Machine-learning estimates, not calculations

With surrogate r²SCAN+rVV10, we obtain for Pna21 CdP2(010) on P4/mbm KAlF4(001) a work of separation of 0.48 J/m².
Calculations on a tetragonal V5Si3 (100)/orthorhombic SrCaSi (100) junction with surrogate r²SCAN+rVV10 (remark: this method failed a lab check: work of separation) yield a work of separation of 2.08 J/m².